Estimates, from a fitted model

Columns: ML-estimated volume per atom [Å³]; ML-estimated formation enthalpy [eV/atom]
C8Cl3CoK4MoY8 is 20.8 -0.84
Li3PbBr4O2F12 is 15.85 -1.59
CsV2KO4F4 is 16.35 -2.71
CrTe₃As is 26.7 -0.22
N₅H₅BrSe is 12.32 0.12
Hf0.9Zr0.1O2 is 11.42 -3.89
Cs11Sr2CuIO5 is 40.4 -1.26
Pb₂FeC₂O₆F₂ is 13.08 -1.70
SrSe2 is 28.1 -1.54
Zn₂K₃O₄ is 16.39 -1.62
Mo₂YRbO₈ is 15.80 -2.52
Ho4BiGaS9 is 22.0 -1.72
K2Co2H8Tb4Br2O13 is 12.34 -2.15
GdSb2O7 is 12.89 -2.25
Mo2Li5In4 is 18.98 -0.15
SrCd₂As₂O₈ is 13.91 -1.88
SnLiNa₃O₄ is 13.29 -1.93
NiC₁₀S₅Cl₄O₂ (P1̄, triclinic) is 19.23 -0.09
C₂₃Rb₆F₁₀O₂S₂ is 15.82 -0.79
AsS₂NF₃Cl₇ is 23.6 -0.66
TiAs2O3F8 (P21/c) is 13.85 -2.47
SmLi₃B₂O₆ is 10.25 -2.89
SmInZn2 (Fm-3m) is 21.0 -0.48
InCs₄SbCl₁₂ is 31.5 -1.72